Values estimated by a neural network for possibly hypothetical materials (not simulated directly)

[ML-r2SCAN] TiRe/GaAs(001) contact: interface energy = 0.50 J/m²